Estimates for ideal, clean interfaces

* SmRh(110)/TiSe(10-10): ML-r²SCAN+rVV10 interface separation energy 1.87 J/m2
* NbB(111)/TiAl3(001): ML-r²SCAN+rVV10 interface separation energy 4.22 J/m2
* TlF(001)/Cu2ZnSiTe4(103): ML-r²SCAN+rVV10 interface separation energy 0.34 J/m2
* Nd(0001)/NbAs2(20-1): ML-r²SCAN+rVV10 interface separation energy 2.93 J/m2
* Al-ended Ta2AlC(0001) (211 MAX structure) with a Rh(001) overlayer: ML-r²SCAN+rVV10 (remark: this method has passed no lab check, and failed one on pairs that react) work of interfacial separation per unit area 5.67 J/m2
* Fm-3m Au(111) on Fm-3m GeTe(111): ML-r²SCAN+rVV10 (remark: this method failed a lab check: work of separation) interface separation energy 0.95 J/m2
* Ta2Ni(110)/MoSe2(0001): ML-r²SCAN+rVV10 (remark: this method failed a lab check: work of separation) interface separation energy 1.71 J/m2
* Fm-3m HfN(100) on Fm-3m RbI(100): ML-r²SCAN+rVV10 (remark: this method failed a lab check: work of separation) interface separation energy 0.43 J/m2
* YPt3(111)/BaTe(100): ML-r²SCAN+rVV10 (remark: this method failed a lab check: work of separation) interface separation energy 1.29 J/m2
* Zr3Te(101)/SrGa4(101): ML-r²SCAN+rVV10 interface separation energy 2.56 J/m2
* CoSi(100)/CuScS2(11-20): ML-r²SCAN+rVV10 (remark: this method failed a lab check: work of separation) interface separation energy 1.78 J/m2
* F-43m LiZnN(110) on Pnnm CaCl2(010): ML-r²SCAN+rVV10 interface separation energy 0.48 J/m2
* P6/mmm TiB2(0001) on I41/amd WB(001): ML-r²SCAN+rVV10 interface separation energy 5.89 J/m2
* Nb3Sn(111)/Tb2O2Te(101): ML-r²SCAN+rVV10 (remark: this method failed a lab check: work of separation) interface separation energy 1.91 J/m2
* HoMg(100)/Na2O(110): ML-r²SCAN+rVV10 (remark: this method failed a lab check: work of separation) interface separation energy 1.74 J/m2
* P4/mmm CoPt(001) on Pnma PdGe(111): ML-r²SCAN+rVV10 interface separation energy 3.86 J/m2
* TaRu(101)/La2Hf2O7(110): ML-r²SCAN+rVV10 (remark: this method failed a lab check: work of separation) interface separation energy 1.35 J/m2
* Pt2Ge3(201)/SiO2(001) (I-42d): ML-r²SCAN+rVV10 (remark: this method failed a lab check: work of separation) interface separation energy 1.53 J/m2
* CuTe(001)/CaMg2As2(10-11): ML-r²SCAN+rVV10 (remark: this method failed a lab check: work of separation) interface separation energy 0.41 J/m2
* DyCl3(010)/Cu2CdSnTe4(101): ML-r²SCAN+rVV10 interface separation energy 0.21 J/m2
* Sr3SnO(100)/V3Sb(111): ML-r²SCAN+rVV10 interface separation energy 1.94 J/m2
* YB2(11-20)/Fe(110): ML-r²SCAN+rVV10 interface separation energy 3.4 J/m2
* Ta4N5(100)/NbAs(001): ML-r²SCAN+rVV10 interface separation energy 3.84 J/m2
* Au(100)/V3B2(100): ML-r²SCAN+rVV10 interface separation energy 4.06 J/m2